ML estimates for real and hypothetical materials (not simulated directly).

Formula; Symmetry; Functional; Heat of formation [eV/atom]
La₆ScSe₅ (lanthanum scandium selenide); C2/m, no. 12; ML-r²SCAN+rVV10; -1.91